1. Y5Ge3 on InGaP2(001): ML-r2SCAN with HSE06 band edges (remark: this method failed a lab check) electron barrier 0.56 eV
2. TiTeS bilayer: ML-r2SCAN+rVV10 (remark: this method failed a lab check) work of separation 0.319 J/m²
3. amorphous Sb12Si7Se81: ML-r2SCAN+D3 (remark: a learned potential made the glass) formation energy -0.08 eV/atom
4. AgGaTe2 (I4/mcm), (101) surface, from the bulk band edges: ML-r2SCAN+rVV10 ionization energy 5.04 eV
5. VIr/Ge (110) interface: ML-r2SCAN with HSE06 band edges (remark: this method failed a lab check) electron barrier 0.57 eV
6. orthorhombic CaNb₂O₆ (010)/cubic Si (100): ML-r2SCAN+rVV10 with HSE06 band edges valence offset (film less substrate) -4.12 eV
7. CoZr4S8 (Cc): ML-r²SCAN energy of formation -1.64 eV/atom
8. Ag2 Ga1 S3 (No. 9): ML-r²SCAN shear modulus 13.3 GPa